# Values estimated by a neural network for possibly hypothetical materials (not first-principles results)

Calculations on triclinic GdMo16O44 in P1 with ML-HSE06 yield an electronic permittivity of 5.17.